Within ML-r2SCAN meta-GGA, tetragonal Cr2VPd (P4/mmm, #123) is found to have a reflectance (633 nm) of 53.8 %.
Within ML-r2SCAN meta-GGA, ScNi2Si2 (I4/mmm) is found to have a reflectance (633 nm) of 48.7 %.
V3SiC (Cmcm) was studied in ML-r2SCAN meta-GGA, where its reflectance (633 nm) equals 56.1 %.
Within ML-r2SCAN meta-GGA, tetragonal Ba2Au4ZnSn3 (P-4m2, #115) is found to have a reflectance (633 nm) of 58.5 %.
Within ML-r2SCAN meta-GGA, tetragonal Al2Zn2Ni2PtRh (P4mm, #99) is found to have a reflectance (633 nm) of 56.1 %.
tetragonal HfCu4Al8 (I4/mmm, #139) was studied in ML-r2SCAN meta-GGA, where its reflectance (633 nm) equals 63.5 %.
orthorhombic CaPd2Ge5 (Immm, #71) was studied in ML-r2SCAN meta-GGA, where its reflectance (633 nm) equals 64.2 %.
tetragonal Y5Ag4Ge (P4/mmm, #123) was studied in ML-r2SCAN meta-GGA, where its reflectance (633 nm) equals 51.1 %.
Within ML-r2SCAN+rVV10, rhombohedral Sr3SiCr3Te8 (R-3m, #166) is found to have a reflectance (633 nm) of 29.5 %.
orthorhombic Ca2Cu2C (Fdd2, #43) was studied in ML-r2SCAN meta-GGA, where its reflectance (633 nm) equals 50.0 %.
Within ML-r2SCAN meta-GGA, monoclinic InRhVB (P2_1/c, #14) is found to have a reflectance (633 nm) of 53.5 %.
Within ML-r2SCAN meta-GGA, CaBaNiAg (F-43m) is found to have a reflectance (633 nm) of 57.4 %.
Within ML-r2SCAN meta-GGA, Nb3W3Be4 (Amm2) is found to have a reflectance (633 nm) of 56.6 %.
Within ML-r2SCAN meta-GGA, monoclinic Ca2Cu2Sn (C2/c, #15) is found to have a reflectance (633 nm) of 62.1 %.
Within ML-r2SCAN+rVV10, rhombohedral Sr6La4In5Co5 (R3m, #160) is found to have a reflectance (633 nm) of 52.8 %.
Within ML-r2SCAN meta-GGA, Sc2Ti2ReSi7Ru (Imm2) is found to have a reflectance (633 nm) of 50.9 %.